Compound; Symmetry; Case; Method; Result
orthorhombic VSn2O6; Pnma, No. 62; -; ML-HSE06; electronic contribution to the polarizability 13.8 Å³ per formula unit
monoclinic K2Pt(H2Se2)(CN)4; C2/c, No. 15; -; ML-r2SCAN; longitudinal speed of sound 2.71 km s⁻¹
trigonal LiKGeF6; P312, No. 149; -; ML-r2SCAN; mh* (ab plane) 33 m_e
orthorhombic Pd5Ir2Mg; Immm, No. 71; -; ML-r2SCAN; unscreened free-carrier plasma energy ħω_p 4.83 eV
tetragonal W5Fe4Co; P4/mmm, No. 123; -; ML-r2SCAN; imaginary part of the dielectric constant due to interband transitions at 2 eV 25.3
orthorhombic IrZrLa; Cmcm, No. 63; -; ML-r2SCAN; real part of the dielectric function at 633 nm -0.8
Ba2Pd4AgGa3; P-4m2; -; ML-r2SCAN; negative ratio of transverse to axial strain 0.401
orthorhombic CuBaSb2; Cmcm, No. 63; -; ML-r2SCAN+rVV10; 450 nm reflectance 42.5 %
NaCoGeO4; P21/m; -; ML-HSE06; predicted minimum direct band gap 4.32 eV
TaVO5; Pnma; -; ML-r2SCAN+U+rVV10; volume 15.6 Å3/atom
tetragonal Sn3Rh4LaCa2; P-4m2, No. 115; -; ML-r2SCAN; electronic density of states at the Fermi level N(EF) 0.474 per eV per atom
tetragonal Zn4CdSe4S; I-4, No. 82; -; ML-r2SCAN+rVV10 shifted to the HSE06 gap; optical birefringence at 589 nm 0.0067
CaMnNBr; Pmmn; -; ML-HSE06; predicted minimum direct band gap 2.64 eV
orthorhombic Fe3Sc2Ge4; Fmmm, No. 69; -; ML-r2SCAN; unscreened free-carrier plasma energy ħω_p 2.65 eV
orthorhombic GaMgF4; Cmmm, No. 65; temp. 300 K; ML-r2SCAN+U; four-phonon share of heat-carrying phonon scattering in per cent 13.1
KCu2Ga3; Cmcm; -; ML-r2SCAN; 450 nm reflectance 59.5 %